A magnesium vacancy in MgSn2O5 [C2/c] (in the growth limit that most favours this defect) was studied in ML-r2SCAN with HSE06 band edges (remark: further charges may be stable), where its midgap formation energy equals 4.1 eV.
Substitutional tin on the zirconium site in zirconium(IV) sulfide [R-3m] (in the growth limit that most favours this defect) was studied in ML-r2SCAN+rVV10 with HSE06 band edges (remark: further charges may be stable), where its midgap formation energy equals 0.4 eV.
Within an ML model of the study of a defect (r2SCAN, against HSE06's band edges), substitutional magnesium on the gallium site in gallium(III) arsenide [F-43m] (remark: further charges may be stable) is found to have a defect formation energy (DFE) with EF at the center of the band gap, under defect-favoring growth conditions of 0.3 eV.
A silicon vacancy in ZrSi3S8 [P-6m2] (in the growth limit that most favours this defect) was studied in ML-r2SCAN+rVV10 with HSE06 band edges (remark: further charges may be stable), where its midgap formation energy equals 1.9 eV.
F on O's site in MgHf2O5 [Cmcm] (in the growth that favours it most) was studied in ML-r2SCAN with HSE06 band edges (remark: further charges may be stable), where its midgap formation energy equals -1.1 eV.
The phosphorus self-interstitial in Zr3Al17P3N2O24 [P-1] (in the growth limit that most favours this defect) was studied in ML-r2SCAN with HSE06 band edges (remark: further charges may be stable), where its midgap formation energy equals 3.7 eV.
An indium vacancy in CuInSnAs4 [P-1] (in the growth limit that most favours this defect) was studied in ML-r2SCAN with HSE06 band edges (remark: further charges may be stable), where its midgap formation energy equals 1.9 eV.
Within an ML model of the study of a defect (r2SCAN, against HSE06's band edges, with one trapped carrier's self-interaction removed), chlorine in an interstitial position in strontium orthosilicate [Pna21] (remark: further charges may be stable) is found to have a defect formation energy (DFE) with EF at the center of the band gap, under defect-favoring growth conditions of 2.4 eV.
Within ML-r2SCAN with HSE06 band edges, H on Te's site in Li6Te2S [I4/mmm] (in the growth that favours it most) (remark: further charges may be stable) is found to have a midgap formation energy of 1.7 eV.
Within ML-r2SCAN+rVV10 with HSE06 band edges, the phosphorus self-interstitial in K2AsP2 [Fmmm] (in the growth limit that most favours this defect) (remark: further charges may be stable) is found to have a midgap formation energy of 1.4 eV.
Within ML-r2SCAN+rVV10 with HSE06 band edges, Cu on Al's site in AgAlTeSe [I212121] (in the growth that favours it most) (remark: further charges may be stable) is found to have a midgap formation energy of 0.8 eV.
Mg on Er's site in Er2HfS5 [Pnma] (in the growth that favours it most) was studied in ML-r2SCAN with HSE06 band edges (remark: further charges may be stable), where its midgap formation energy equals 0.7 eV.
Within an ML model of the study of a defect (r2SCAN, against HSE06's band edges), substitutional zinc on the aluminum site in ordered Ga0.25Al0.75P [P-43m] (remark: further charges may be stable) is found to have a defect formation energy (DFE) with EF at the center of the band gap, under defect-favoring growth conditions of 0.3 eV.
Within ML-r2SCAN with HSE06 band edges, substitutional oxygen on the selenium site in Tb3CuSiSe7 [P63] (in the growth limit that most favours this defect) (remark: further charges may be stable) is found to have a midgap formation energy of 1.4 eV.
Within ML-r2SCAN with HSE06 band edges, Ce on Rb's site in RbNaScF5 [I-42m] (in the growth that favours it most) (remark: further charges may be stable) is found to have a midgap formation energy of -1.7 eV.
Within ML-r2SCAN with HSE06 band edges, substitutional nitrogen on the oxygen site in Y3ScO6 [R-3] (in the growth limit that most favours this defect) (remark: further charges may be stable) is found to have a midgap formation energy of 1.5 eV.